Estimates for ideal, clean interfaces

Within ML-r2SCAN+rVV10, face-centered cubic Ac (110) deposited on body-centered cubic Ta (110) is found to have a work of interfacial separation of 2.26 J/m2.

hexagonal La (0001) deposited on orthorhombic Cu2GeTe3 (101) was studied in ML-r2SCAN+rVV10, where its work of interfacial separation equals 2.13 J/m2.

Within ML-r2SCAN+rVV10, the CuAu (101)/Ta-terminated TaB2 (0001) interface (remark: this method has passed no lab check, and failed one on pairs that react) is found to have a work of separation (WoS) of 3.99 J/m2.

Within ML-r2SCAN+rVV10, monoclinic Pt6Si5 (001) deposited on orthorhombic Cd2GeAs4 (100) (remark: this method failed a lab check: work of separation) is found to have a work of interfacial separation of 1.74 J/m2.

Within ML-r2SCAN+rVV10, orthorhombic SnS (100) deposited on cubic AlP (111)A is found to have a work of interfacial separation of 0.65 J/m2.

Within ML-r2SCAN+rVV10, fcc Cu (110) deposited on CrB-type TaB (111) is found to have a work of interfacial separation of 3.64 J/m2.

Within ML-r2SCAN+rVV10, hexagonal Ru (10-10) deposited on hexagonal AlB2 (0001) is found to have a work of interfacial separation of 4.96 J/m2.

Within ML-r2SCAN+rVV10, 3C-Ag (110) deposited on cubic PbS (100) (remark: this method failed a lab check: work of separation) is found to have a work of interfacial separation of 1.11 J/m2.

Within ML-r2SCAN+rVV10, cubic HfW2 (111) deposited on hexagonal MoS2 (0001) (remark: this method failed a lab check: work of separation) is found to have a work of interfacial separation of 2.56 J/m2.

H-phase Ti2AlN (0001) deposited on hexagonal Zr3Al3C5 (0001) was studied in ML-r2SCAN+rVV10, where its work of interfacial separation equals 3.7 J/m2.

Within ML-r2SCAN+rVV10, P63/mmc Ti2GaC(0001) on I4/mcm Ta2Si(101) is found to have a work of interfacial separation of 4.1 J/m2.

Within ML-r2SCAN+rVV10, cubic Cs2TeCl6 (110) deposited on cubic GeTe (111) is found to have a work of interfacial separation of 0.25 J/m2.

simple cubic Po (100) deposited on tetragonal CuInSe2 (101) was studied in ML-r2SCAN+rVV10 (remark: this method failed a lab check: work of separation), where its work of interfacial separation equals 0.47 J/m2.

Within ML-r2SCAN+rVV10, P-3m1 Ni2In3(0001) on P63mc CuI(0001)B (remark: this method failed a lab check: work of separation) is found to have a work of interfacial separation of 0.32 J/m2.

Within ML-r2SCAN+rVV10, the Nb (110)/B-terminated TaB2 (0001) interface (remark: this method has passed no lab check, and failed one on pairs that react) is found to have a work of separation (WoS) of 5.81 J/m2.

P4/nmm NdOCl(001) on I-42d ZnSnP2(100) was studied in ML-r2SCAN+rVV10, where its work of interfacial separation equals 0.36 J/m2.

trigonal Sb2Te (0001) deposited on tetragonal ZnP2 (001) was studied in ML-r2SCAN+rVV10 (remark: this method failed a lab check: work of separation), where its work of interfacial separation equals 0.4 J/m2.

Within ML-r2SCAN+rVV10, Cmc21 Cs2S3(010) on Fd-3m Si(110) is found to have a work of interfacial separation of 0.5 J/m2.

cubic ThN (111) deposited on α-BaCu2Se2 (100) was studied in ML-r2SCAN+rVV10 (remark: this method failed a lab check: work of separation), where its work of interfacial separation equals 2.43 J/m2.

Within ML-r2SCAN+rVV10, hexagonal CdSe (11-20) deposited on monoclinic ZrS3 (001) is found to have a work of interfacial separation of 0.22 J/m2.

Pm-3n V3Sn(111) on Fm-3m Co2MnSi(111) was studied in ML-r2SCAN+rVV10, where its work of interfacial separation equals 5.41 J/m2.

Within ML-r2SCAN+rVV10, P-31c Ti6O(0001) on F-43m CdSe(100) (remark: this method failed a lab check: work of separation) is found to have a work of interfacial separation of 2.61 J/m2.

Within ML-r2SCAN+rVV10, C49 ZrSi2 (001) deposited on orthorhombic Y3TaO7 (010) (remark: this method failed a lab check: work of separation) is found to have a work of interfacial separation of 1.2 J/m2.

Within ML-r2SCAN+rVV10, monoclinic Cu6Sn5 (001) deposited on rhombohedral BiAlO3 (11-20) (remark: this method failed a lab check: work of separation) is found to have a work of interfacial separation of 1.11 J/m2.